Every entry in this file is a machine-learned estimate of what the listed functional would return, not a calculated or measured result. Some random noise has been added.

The ML-HSE06 prediction for the pair dissociation energy (energy needed to split the neutral pair into isolated neutral defects) of one Sc atom in place of a host Si atom directly beside the C-on-O substitution in SiO2 is 1.9 eV.
With the ML-r2SCAN functional, the bulk-to-interface segregation energy for S on the Si sublattice at the interface of Y3Si5 (AlB2 type with ordered vacancies) on SiGe(001) (remark: an idealized interface) works out to -3.0 eV.
The ML-HSE06 data give the pair binding energy (neutral charge states, negative if unbound) for a single Cr interstitial directly beside the Al_i defect in germanium as about 1.5 eV.
In the ML-HSE06 description of a complex of a single vanadium interstitial and the Ti interstitial at nearest-neighbour separation in bixbyite Y2O3, the neutral-pair binding energy (positive when the pair is more stable than its separate neutral parts) is 1.0 eV.
At the ML-HSE06 level, the complex binding energy (sum of the two neutral formation energies minus that of the neutral pair) for substitutional As on the F site paired with Sn on the Ca sublattice at nearest-neighbour distance in CaF2 (Fm-3m) is about 5.46 eV.
We report the ML-r2SCAN interface segregation energy for In occupying one Si site at an interface site in the VRh3/Si(111) stack (remark: an idealized interface) as about -1.3 eV.
